Estimates, from a fitted model

For each compound: ML-estimated ΔH_f [eV/atom]; ML-estimated volume per atom V₀ [Å^3]; ML-estimated total thermal conductivity [W/mK]; ML-estimated compression modulus [GPa]
Sr4Sc4MoO12 | -3.4, 13.03, 4.01, 152
Na7Ti3H3NF19 | -2.9, 12.59, 1.47, 31.1
CaHg3Te2I4 | -0.70, 37.0, 0.335, 19.4
Cs3NbPt6Br15Cl5 | -0.9, 30.8, 0.62, 12.4
Be2GeS4 | -0.9, 17.66, 7.1, 71
OsNb2 (Pnnm) | -0.27, 16.46, 32.3, 262
Rb2NaBiI6 | -1.1, 44.0, 0.289, 12.7
Rb2Pd3Se2 (R-3m) | -0.68, 26.7, 9.0, 31.2
InCsBr4 | -1.4, 38.6, 0.482, 9.9
TaCsAl2O6 | -3.1, 14.79, 2.26, 85
Nd5Ga3 | -0.56, 27.7, 2.48, 52
Ba2YMg3O7 | -3.2, 14.00, 2.21, 112
HClO3 | -0.28, 12.85, 1.63, 13.1
LiErS2 | -2.1, 20.3, 3.01, 53
SeI4 (C2/c) | 0.03, 40.1, 0.63, 9.9
NH4Ga(SO4)2 | -1.3, 10.02, 1.52, 35.0
C2H2S3 | 0.13, 15.69, 2.98, 8.7
LiBI4 | -0.53, 35.1, 0.99, 10.8
CsPb0.9K0.19F2.81 | -2.6, 22.7, 0.60, 26.6
Sr10Nd3Ge6C12 | -0.38, 21.2, 4.87, 58
Lu2Tl2Bi6Te13 | -0.47, 33.2, 0.69, 36.0
Ba2Eu2O5 | -3.3, 17.61, 2.40, 95
CsC2N3 (Pbcm) | -0.14, 19.71, 2.77, 17.1
Mg0.8Cd0.2SO4 | -2.1, 11.81, 2.56, 58